{"compound": "SrAs2O6", "space_group": "Pbcn", "system": "Cl on O's site", "method": "ML-hybrid DFT (HSE06)", "remark": "further charges may be stable", "donor level (0/+) above E_v [eV]": 4.0}
{"compound": "Sc(0001) on CaZrO3(001) (orthorhombic perovskite structure)", "method": "ML-r2SCAN+rVV10", "remark": "this method failed a lab check", "W_sep [J m-2]": 2.2}
{"compound": "Sr9Ti12O15(CN2)6N8", "space_group": "P1, #1", "method": "ML-PBE0", "predicted bandgap energy [eV]": 3.5}
{"compound": "LaY7NiTe7Se8O44", "space_group": "P2_12_12_1, #19", "method": "ML-r2SCAN+rVV10", "bulk modulus [GPa]": 48}
{"compound": "Ca2MgBiN", "space_group": "P4/mmm", "method": "ML-DFT (PBEsol)", "ΔE_f [eV/atom]": -0.9}
{"compound": "MnSeAu7", "space_group": "Pc, #7", "method": "ML-r2SCAN+U+rVV10", "predicted bandgap energy [eV]": 0.0}
{"compound": "HfPdAgAl", "space_group": "F-43m, #216", "method": "ML-DFT (r2SCAN)", "plasma energy [eV]": 4.4}
{"compound": "amorphous Ti61Sn31N8 (2.896 g/cm3)", "method": "ML-r2SCAN+rVV10", "remark": "a learned potential made the glass", "E [GPa]": 139}
{"compound": "a-SiO2 with a crystalline Ti overlayer", "method": "ML-DFT (r2SCAN)", "remark": "a learned potential made the glass; this method failed a lab check", "effective work function [eV]": 3.7}
{"compound": "SrW5Si3", "space_group": "C2", "method": "ML-DFT (r2SCAN)", "mean linear CTE at 300 K [×10⁻⁶ K⁻¹]": 6}
{"compound": "SbInTe(001) slab", "space_group": "Pnma, #62", "method": "ML-r2SCAN+rVV10", "ionization potential (IP) [eV]": 5.2}
{"compound": "Ca2C", "space_group": "Fm-3m", "system": "(111) surface", "method": "an ML model of the study of adsorption in HSE06 (starting from r2SCAN's structures)", "energy of adsorption of NH3 from the Heyd–Scuseria–Ernzerhof (HSE06) functional [eV]": -0.7}
{"compound": "amorphous SiO2/HfO2 with an oxide layer of 75% B and 25% Ba", "method": "ML-DFT (r2SCAN)", "remark": "a learned potential made the glass; this method failed a lab check; the HfO2 is largely crystalline", "threshold voltage shift [V]": -0.68}
{"compound": "Mg2ZnAg6Ge3S12", "space_group": "Cmce", "method": "ML-r2SCAN+rVV10", "bulk modulus [GPa]": 61}
{"compound": "C28H34N4O2", "space_group": "P-1, #2", "method": "ML-r2SCAN+rVV10", "predicted bandgap energy [eV]": 2.6}
{"compound": "Ba4Y", "space_group": "I4/mmm, #139", "method": "ML-r2SCAN+rVV10", "predicted bandgap energy [eV]": 0.0}